Bi₂SO₆ (Pca2₁)
functional: ML-r²SCAN
E_bind of the hole polaron: 247 meV

Ra₂Ru₃O₈ (C2/m)
functional: ML-SCAN
net magnetization: 0.000 μB/atom

Pt₃Sn(111)–ZrO₂(−111) (baddeleyite type) interface
functional: ML-r2SCAN+rVV10
remark: this method failed a lab check
work of adhesion (lesser of the work of separation and twice the metal surface energy): 1.01 J/m^2

Se₁₇H₁₂FNO (P2₁2₁2₁)
functional: ML-r2SCAN+rVV10 shifted to the HSE06 gap
photon energy at which the direct absorption coefficient reaches 10 μm⁻¹: 2.80 eV

Pr₂MgNiO₆ (P6₃mc)
functional: ML-r²SCAN
IR intensity summed over all modes: 7680 km/mol

CaNi (Cmcm)
functional: ML-r²SCAN
net magnetization: 0.000 μB/atom

ordered Ba₀.₅Ca₀.₅Na₂CdAs₂ (C2/c)
functional: ML-r2SCAN+rVV10 and r2SCAN
Fröhlich coupling constant α for holes: 1.00

Hf3RuZn2 (P4/mmm)
functional: ML-r²SCAN
C_abs/V of a small sphere in water (700–1350 nm): 3.46 μm²/μm³

Zn₂PtS₄ (I-4)
functional: ML-HSE
estimated smallest direct gap: 1.92 eV

ZrCoNi (Imma)
functional: ML-r²SCAN
maximum local moment m_max: 1.40 Bohr magnetons

Ba₈Hf₅Si₅Te₈ (I-42m)
functional: ML-r²SCAN
unscreened free-electron (Drude) plasma energy: 1.58 eV

NAu2Mo2S5 (P-1)
functional: ML-r2SCAN+rVV10
energetic preference for ferromagnetism over the lowest-lying alternative ordering: -3 meV per magnetic atom

(CNS₃Br)(PF₆) (P-1)
functional: ML-r2SCAN with spin–orbit coupling
hole-band spin splitting: 0.00 meV

TiSiOF₆ (R3c)
functional: ML-r2SCAN+rVV10
Debye temperature θ_D: 410 K

BaInCu4Ni4Ag (I-4m2)
functional: ML-r2SCAN+rVV10
energy of cohesion: 3.99 eV atom⁻¹

Mg₄Ni₅Sn₆ (R3m)
functional: ML-r²SCAN
ρλ along the worst axis: 15.0 ×10⁻¹⁶ Ω m²